A fitted model's guesses for possibly hypothetical materials (not first-principles results).

Calculations on Te₃H₈ in P2₁/c, monoclinic with ML-r²SCAN+rVV10 yield a hole density of states mass of 2.02 m_e. With ML-DFT-r2SCAN, we obtain for Y₂MnAlS₆ in P2₁/c, monoclinic a hole density of states mass of 2.70 m_e. With ML-r²SCAN+U, we obtain for V3Ir2IO11 in P-1 a volume of 13.1 Å³/atom. With ML-DFT-r2SCAN, we obtain for MgGa2GeO6 in P2/c a density of 5.20 g/cm³. Calculations on In₂Se₃(101̄0) with a CrSb(101̄0) overlayer with ML-r²SCAN+rVV10 yield a shortest distance across of 2.55 Å. Calculations on ZrPd7Sn2 in I4/mmm with ML-DFT-r2SCAN yield an absorption of a small sphere in water (700 to 1350 nm) of 3.88 μm²/μm³. Calculations on Fe4O5(OH)3 in Cm with ML-r²SCAN+U yield a Young's modulus of 153 GPa. With ML-r²SCAN+rVV10 shifted to the HSE06 gap, we obtain for Ra2Cd2O2TeSe in P3m1 a refractive index at 589 nm (across c) of 2.51. Calculations on P63/mmc La(0001) on Ama2 Sr2SnS4(100) with ML-r²SCAN+rVV10 yield an interface dipole of 0.66 eV. Calculations on SrLa₄Mn₁₇Ir₁₀ in P6₃/mcm, hexagonal with ML-DFT-r2SCAN yield a resistivity times mean free path along worst axis of 52 ×10⁻¹⁶ Ω m². Calculations on WTi6Au in P4/mmm with ML-DFT-r2SCAN yield a universal anisotropy index of 0.64. With ML-DFT-r2SCAN, we obtain for Mg₂Au₄Ga in C2/m, monoclinic a reflectance (dip in reflectance) of 68.9 %.